Machine-learning estimates, not calculations

ML-estimated HSE06 gives F on C's site next to F on C's site in 4H-SiC (P63mc) an E_bind (neutral defects, isolated defects minus complex) of 2.36 eV.